ML-r2SCAN predicts that RuAg3F7 (No. 8) has an E_f of -1.54 eV per atom.
ML-r2SCAN predicts that BaNd2In2O7 (P42/mnm) has an E_f of -2.80 eV per atom.
ML-r2SCAN predicts that Zn10Ge2Pt3Rh9 (P-3) has an E_f of -0.48 eV per atom.
ML-r2SCAN predicts that Ga4ZrKCs2F17 (No. 51) has an E_f of -3.15 eV per atom.
ML-r2SCAN predicts that Ta6Mo3Co (P21/m) has an E_f of -0.12 eV per atom.
ML-r2SCAN gives Zr2Cd3B26Mo9 (No. 127) an E_f of -0.37 eV per atom.
ML-r2SCAN gives SnSc4O (No. 15) an E_f of -1.30 eV per atom.
ML-r2SCAN predicts that Ga2CoSe4 (No. 164) has an E_f of -0.55 eV per atom.